## SrMg2Pt2Sn2 in R-3m, no. 166
ML-DFT (r2SCAN) results
visible light transmission (VLT) through a 10 nm film: 52.4 %

## Ru2PoO7 in I-4m2, no. 119
ML-r2SCAN+rVV10 results
largest atomic magnetic moment: 1.05 μ_B

## Y2RhPdIn4 in Amm2, no. 38
ML-DFT (r2SCAN) results
lowest bare plasma energy over all polarisations: 3.58 eV

## Cu2HfSb in P4/mmm, no. 123
ML-DFT (r2SCAN) results
reflectance at the dip: 45.3 %

## Tb2Te3 in Fddd, no. 70
ML-DFT (r2SCAN) results
ratio of bulk modulus to shear modulus: 1.54

## Ca2Ni2Si in Immm, no. 71
ML-DFT (r2SCAN) results
ε_2^inter(0.5 eV): 26.5

## Zn15Bi22Au2 in Pm
ML-r2SCAN+rVV10 results
rms band velocity at the Fermi level: 6.46 ×10⁵ m/s

## Cr6GeSb2 in P-62m, no. 189
ML-DFT (r2SCAN) results
quasi-static Q_LSPR (−ε_1/ε_2) at 633 nm: 0.02

## MgCd4Se5 in P3m1
ML-DFT (r2SCAN) results
F_vib(600 K): -207 meV per atom

## CdO2 in P-3m1, no. 164, at 300 K
ML-r2SCAN+U+rVV10 results
lattice thermal conductivity including grain-boundary scattering (100 nm grains): 6.4 W/m·K

## YSbO4 in Pc
ML-DFT (r2SCAN) results
strongest IR peak position: 445 cm⁻¹

## Ca8Ga3SiAg4 in P2/m, no. 10
ML-r2SCAN+rVV10 results
ε_2^inter(0.5 eV): 64